Approximate values from a learned model for materials that may not exist (not simulated directly)

ML-r2SCANh gives silver indium hafnium sulfide (AgInHfS₄) [Cm] a formation energy of -1.1 eV per atom.
ML-HSE gives CoCaP₄O₁₂ [P1̄] a formation energy of -2.4 eV per atom.